Note: every value here is a machine-learned estimate of the named method's result; none was calculated or measured. Some random noise has been added.

Based on ML-predicted r2SCAN, the work of separation for the W(110)/α-cristobalite-type SiO2(111) boundary decorated with 2.9 atoms/nm² of P (remark: not checked against measurements) is estimated at 0.06 J/m².
System: Au(111)/Pd-ended delafossite-type PdCoO2(0001) with Si at 8.3 atoms per nm² between film and substrate (remark: not checked against measurements); functional: ML-predicted r2SCAN; relaxed film-substrate work of separation: 2.2 J/m2.
Question: For an overlayer of CuAu(101) on FeB-type TiSi(210) with O at 0.59 monolayer coverage at the buried interface (remark: this method has passed no lab check, and failed one on pairs that react), what is the relaxed separation energy per unit area in ML-predicted r2SCAN+rVV10? Answer: 0.6 J/m2.
This section concerns Au(111) bonded to Co-ended FeSi-type CoSi(111) with C at an areal density of 5.0 nm^-2 in between (remark: not checked against measurements), whose relaxed film-substrate work of separation in ML-predicted r2SCAN is 1.4 J/m².
For the relaxed work of separation (impurity left on the energetically preferred surface) for Cu(111)/lithium niobate-type LiTaO3(10-10) with an amount of H equivalent to 0.38 ML between film and substrate (remark: not checked against measurements), the ML-predicted r2SCAN value is about 0.46 J/m2.
Within the ML-predicted r2SCAN approximation, the work of separation after relaxation for La(001) on Nb2C(01-11) (anti-CdI2 structure) with 7.5 atoms/nm² of H between them (remark: not checked against measurements) takes the value 1.9 J/m².
With exchange and correlation described by ML-predicted r2SCAN, the work of separation for the CuZn(110)/Mo2C(111) (ζ-Fe2N structure) junction incorporating B at 0.79 monolayer coverage (remark: not checked against measurements) is 2.4 J/m².
As for a layer of Au(001) on a substrate of Y2SiO5(-111) (X2 oxyorthosilicate structure) with Cr at 0.91 monolayer coverage sandwiched between them (remark: not checked against measurements), the work of separation (relaxed, with the impurity staying on whichever surface gives the lower energy) with ML-predicted r2SCAN comes out at about 1.13 J/m².
Note that the ML-predicted r2SCAN+rVV10 work of adhesion (energy per area to part the interface into relaxed surfaces, leaving the impurity where the energy is lower) for V-ended aluminium diboride-type VB2(0001) coated with Cd(0001), with 7.4e14 O atoms per square centimetre at the boundary (remark: this method has passed no lab check, and failed one on pairs that react) is 1.07 J/m2.
